Al2Zn4BiSbAs2S7 [P-1]
functional: ML-r2SCANh
electronic permittivity: 6.68

BaAl4Te7 [Pc]
functional: ML-r2SCAN+rVV10
mean electron mass: 0.55 m_e

a-ZrO2–largely disordered W3La interface
functional: ML-r²SCAN
remark: a learned potential made the glass
unrelaxed work of separation: 3.90 J/m²

HgZn2Te3 [Cc], Zn on Te's site
functional: ML-DD-RSH-CAM
remark: further charges may be stable
transition level above valence band (+1/0): 0.88 eV